Approximate values: calculated results with some random noise added.

Approximate r²SCAN segregation energy per defect for a Σ13(320) Cu grain boundary with S at interstitial site 1: -1.58 eV.
Evaluating the segregation energy per defect for a (21-30) grain boundary in Ru (structure 2) with a vacancy at the tight site with approximate r²SCAN gives -1.48 eV.
With exchange and correlation described by approximate r²SCAN, the segregation energy per defect for a Σ13(320) grain boundary in Cu with S for its roomy atom is about -0.76 eV.
Approximate r²SCAN predicts the segregation energy per defect for a Σ19(116) grain boundary in Cu, second form, with C in hole 3 and C for its roomy atom and its tight atom taken out to be -1.18 eV.
Approximate r²SCAN puts the segregation energy per defect for a Σ3(111) grain boundary in Mo with its roomy atom taken out at -2.87 eV.
Applied to a Σ5(210) Cu grain boundary with O at interstitial sites 1 and 2 (2-fold supercell), approximate r²SCAN gives the segregation energy per defect as about -0.89 eV.
For a Σ5(310) grain boundary in Cu with O in hole 1 and O in hole 2 and O in hole 3, approximate LDA (VASP, on a learned potential's structure) gives the segregation energy per defect as about -1.25 eV.
Approximate r2SCAN (VASP, on a learned potential's structure, cutoff ev: 450, mesh ang: 32, semicore: True) segregation energy per defect for the Rh Σ5(210) GB with interstitial B (site 1) and substitutional P (large-volume site): -1.81 eV.
We report the approximate r2SCAN (VASP, on a learned potential's structure, cutoff ev: 450, mesh ang: 32) segregation energy per defect for a Σ5(210) boundary in iridium modeled in a 2-fold cell with P occupying interstice 1 and B occupying interstice 2 as about -1.37 eV.
Method: approximate HSE06 (Ansatz, on a learned potential's structure, coarse mesh); property: segregation energy per defect; structure: a Σ3(111) grain boundary in Cu with O for its tight atom, in a 7-fold cell; value: 0.3 eV.
